Rough figures, taken from calculations and perturbed at random.

The approximate DFT-r2SCAN data give the E_mig for 3D diffusion for Ge migration by the vacancy mechanism in BAs (F-43m, zinc-blende, on B's site, paired with a vacancy of B, charge -2) as 3.72 eV.
We report the approximate DFT-r2SCAN E_mig for 3D diffusion for interstitial Ar diffusion in germanium (net charge 0) as about 1.75 eV.
Note on vacancy-assisted diffusion of substitutional Pd on Ti sites in titanium nitride: E_mig for 3D diffusion with approximate DFT-r2SCAN is about 3.2 eV.
According to approximate DFT-r2SCAN, the 2D migration barrier in the (0 0 1) plane for Ca migration by the vacancy mechanism in AlN (P63mc, wurtzite, on Al's site, paired with a vacancy of Al, charge -4) (remark: The guest and the vacancy have formal charges of one sign, so they may repel, and be kept together only by the definition) equals 3.18 eV.
What does approximate DFT-HSE06 give for the E_mig for 3D diffusion of interstitial As diffusion in cuprite cuprous oxide (singly negative) (remark: The lowest form's or the saddle's largest moves, in the smaller cell and then in HSE06, add up to over 0.8 Å, so HSE06's value is less sure)? about 1.47 eV.
In this work, the migration energy (E_m) parallel to [0 0 1] for interstitial Cu diffusion in rutile tin dioxide (doubly positive, unpaired electrons: 1) at the approximate DFT-HSE06 level is 0.5 eV.
This section concerns interstitial Co diffusion in silicon (singly positive, unpaired electrons: 2), whose E_mig for 3D diffusion in approximate DFT-r2SCAN is 1.13 eV.
For vacancy-assisted diffusion of substitutional Fe on Al sites in θ-alumina (triply negative, unpaired electrons: 5), the approximate DFT-r2SCAN migration energy (E_m) parallel to [0 1 0] is about 2.41 eV.
Note on interstitial La diffusion in silicon (triply positive) (remark: At the highest saddle the closed shell isn't the lowest electronic state; If the spin changes on the way, to 2 unpaired electrons, the barrier in r2SCAN could be as low as 0.94 eV; If the spin changes on the way, to 2 unpaired electrons, the barrier in HSE06 could be as low as 1.17 eV): E_mig for 3D diffusion with approximate DFT-HSE06 is 1.71 eV.
Applied to interstitial Ti diffusion in aluminum nitride (doubly positive, unpaired electrons: 2) (remark: r2SCAN's barrier changed by +0.32 eV from the smaller supercell to the larger, so it may not be converged in the cell's size; The lowest form's or the saddle's largest moves, in the smaller cell and then in HSE06, add up to over 0.8 Å, so HSE06's value is less sure), approximate DFT-HSE06 gives the 2D migration barrier in the (0 0 1) plane as 2.6 eV.
For interstitial Ni diffusion in anatase titanium dioxide (doubly positive, unpaired electrons: 2), we find the approximate DFT-HSE06 E_mig for 3D diffusion to be 0.72 eV.
Approximate DFT-HSE06 | interstitial Mg diffusion in β-silicon nitride (doubly positive) | migration energy (E_m) parallel to [0 0 1] | 0.25 eV
